Estimated by a model fitted to DFT

ML-predicted HSE06 run on argutite (GeO2), Ta on Ge's site next to interstitial F finished: binding energy of the +1 complex = 0.41 eV